Surrogate-model predictions

When a film of L12 ScRh3(111) on cubic MgAl2O4(111) is calculated with estimated r2SCAN+rVV10 (remark: this method failed a lab check: work of separation), the W_sep is 3.03 J/m².
We ran estimated r2SCAN+rVV10 on a film of tetragonal CuGaS2(101) on rhombohedral Ga3PO7(11-20) and found that its W_sep is 0.98 J/m².